Approximate values from a learned model for possibly hypothetical materials (not calculations):

Compound & Method & Remark & Result \\
\hline
In0.75Al0.25As0.625Sb0.375/AlSb heterojunction, pseudomorphic on GaSb(001) & ML-HSE06 with spin–orbit coupling & this method failed a lab check & electron barrier from In0.75Al0.25As0.625Sb0.375 into AlSb 0.93 eV \\
Zn0.1875Mg0.8125S0.5625Se0.4375/ZnSe heterojunction, pseudomorphic on ZnSe(001) & ML-HSE06 with spin–orbit coupling & this method failed a lab check & electron barrier from Zn0.1875Mg0.8125S0.5625Se0.4375 into ZnSe -0.33 eV \\
Si0.6875Ge0.1875Sn0.125/Al0.375Ga0.625As0.5625P0.4375 on Si0.75Ge0.25(001) & ML-HSE06 with spin–orbit coupling & this method failed a lab check & electron barrier from Si0.6875Ge0.1875Sn0.125 into Al0.375Ga0.625As0.5625P0.4375 0.34 eV \\
ZnxCd1−xSe (x = 0.6875)/Hg0.1875Zn0.1875Mg0.625S0.625Se0.375 heterojunction, pseudomorphic on ZnSe(001) & ML-HSE06 with spin–orbit coupling & this method failed a lab check & electron barrier from Zn0.6875Cd0.3125Se into Hg0.1875Zn0.1875Mg0.625S0.625Se0.375 0.05 eV \\
InAs/Al0.5Ga0.5As0.4375Sb0.5625 heterojunction, pseudomorphic on GaAs(110) & ML-HSE06 with spin–orbit coupling & this method failed a lab check & electron barrier from InAs into Al0.5Ga0.5As0.4375Sb0.5625 0.74 eV \\
GaSb/ZnxCd1−xS (x = 0.125) heterojunction, pseudomorphic on In0.625Al0.375As(001) & ML-HSE06 with spin–orbit coupling & this method failed a lab check & electron barrier from GaSb into Zn0.125Cd0.875S -0.71 eV \\
Al0.1875Ga0.8125As0.4375P0.5625/InP heterojunction, pseudomorphic on AlAs(001) & ML-HSE06 with spin–orbit coupling & this method failed a lab check & electron barrier from Al0.1875Ga0.8125As0.4375P0.5625 into InP -0.37 eV \\
HgxZn1−xS (x = 0.5625)/InSb heterojunction, pseudomorphic on AlAs0.5P0.5(001) & ML-HSE06 with spin–orbit coupling & this method failed a lab check & electron barrier from Hg0.5625Zn0.4375S into InSb 0.27 eV \\
Si0.875Ge0.0625Sn0.0625/Si1−xGex (x = 0.125) heterojunction, pseudomorphic on GaAs(110) & ML-HSE06 with spin–orbit coupling & this method failed a lab check & electron barrier from Si0.875Ge0.0625Sn0.0625 into Si0.875Ge0.125 -0.05 eV \\
In0.3125Al0.6875As/In0.875Ga0.125As0.3125P0.6875 on Ge(110) & ML-HSE06 with spin–orbit coupling & this method failed a lab check & electron barrier from In0.3125Al0.6875As into In0.875Ga0.125As0.3125P0.6875 -0.36 eV \\
InxAl1−xAs (x = 0.125)/GaAs1−xSbx (x = 0.75) heterojunction, pseudomorphic on Ge(110) & ML-HSE06 with spin–orbit coupling & this method failed a lab check & electron barrier from In0.125Al0.875As into GaAs0.25Sb0.75 -0.04 eV \\
In0.75Ga0.25As/In0.1875Al0.75Ga0.0625As on InP(001) & ML-HSE06 with spin–orbit coupling & this method failed a lab check & electron barrier from In0.75Ga0.25As into In0.1875Al0.75Ga0.0625As 0.92 eV \\
Cd0.4375Mg0.5625S0.875Te0.125/GaAs1−xPx (x = 0.5) heterojunction, pseudomorphic on GaSb(110) & ML-HSE06 with spin–orbit coupling & this method failed a lab check & electron barrier from Cd0.4375Mg0.5625S0.875Te0.125 into GaAs0.5P0.5 -0.48 eV \\
InxGa1−xAs (x = 0.1875)/ZnxCd1−xS (x = 0.375) heterojunction, pseudomorphic on In0.25Ga0.75As(001) & ML-HSE06 with spin–orbit coupling & this method failed a lab check & electron barrier from In0.1875Ga0.8125As into Zn0.375Cd0.625S 0.02 eV \\
InxGa1−xSb (x = 0.1875)/Al0.6875Ga0.3125As0.5P0.0625Sb0.4375 heterojunction, pseudomorphic on InP(001) & ML-HSE06 with spin–orbit coupling & this method failed a lab check & electron barrier from In0.1875Ga0.8125Sb into Al0.6875Ga0.3125As0.5P0.0625Sb0.4375 0.18 eV \\
GaAs/Si1−xGex (x = 0.75) heterojunction, pseudomorphic on GaAs(001) & ML-HSE06 with spin–orbit coupling & this method failed a lab check & electron barrier from GaAs into Si0.25Ge0.75 0.00 eV \\
Al0.4375Ga0.5625As0.9375Sb0.0625/Al0.1875Ga0.8125As0.3125P0.6875 heterojunction, pseudomorphic on In0.375Al0.625As(001) & ML-HSE06 with spin–orbit coupling & this method failed a lab check & electron barrier from Al0.4375Ga0.5625As0.9375Sb0.0625 into Al0.1875Ga0.8125As0.3125P0.6875 -0.17 eV \\
In0.8125Al0.125Ga0.0625As/GaAs1−xSbx (x = 0.8125) heterojunction, pseudomorphic on GaSb(001) & ML-HSE06 with spin–orbit coupling & this method failed a lab check & electron barrier from In0.8125Al0.125Ga0.0625As into GaAs0.1875Sb0.8125 0.49 eV \\
Si0.1875Ge0.8125/Si0.6875Ge0.1875Sn0.125 on Si0.5Ge0.5(001) & ML-HSE06 with spin–orbit coupling & this method failed a lab check & electron barrier from Si0.1875Ge0.8125 into Si0.6875Ge0.1875Sn0.125 -0.26 eV \\
AlAs1−xSbx (x = 0.0625)/Ge heterojunction, pseudomorphic on Si0.625Ge0.375(001) & ML-HSE06 with spin–orbit coupling & this method failed a lab check & electron barrier from AlAs0.9375Sb0.0625 into Ge 0.25 eV \\
InxGa1−xAs (x = 0.6875)/InxGa1−xAs (x = 0.625) heterojunction, pseudomorphic on InP(001) & ML-HSE06 with spin–orbit coupling & this method failed a lab check & electron barrier from In0.6875Ga0.3125As into In0.625Ga0.375As 0.03 eV \\
Hg0.375Zn0.375Cd0.25S0.125Se0.5625Te0.3125/InxAl1−xSb (x = 0.0625) heterojunction, pseudomorphic on GaSb(001) & ML-HSE06 with spin–orbit coupling & this method failed a lab check & electron barrier from Hg0.375Zn0.375Cd0.25S0.125Se0.5625Te0.3125 into In0.0625Al0.9375Sb 1.26 eV \\
InxGa1−xP (x = 0.1875)/GaAs1−xPx (x = 0.5) heterojunction, pseudomorphic on Zn0.625Cd0.375S(001) & ML-HSE06 with spin–orbit coupling & this method failed a lab check & electron barrier from In0.1875Ga0.8125P into GaAs0.5P0.5 0.09 eV \\
GaAs/GaAs1−xPx (x = 0.5625) heterojunction, pseudomorphic on GaAs(110) & ML-HSE06 with spin–orbit coupling & this method failed a lab check & electron barrier from GaAs into GaAs0.4375P0.5625 0.19 eV \\